ML estimates for materials that may not exist.

| crystal | space group | theory | ΔH_f [eV per atom] |
|---|---|---|---|
| hexagonal Ti3MnV8B4O34 | P-62m | ML-r²SCAN | -2.59 |
| hexagonal Sr4Mn3Co3Ag8Sn2 | P-6m2 | ML-r²SCAN | -0.10 |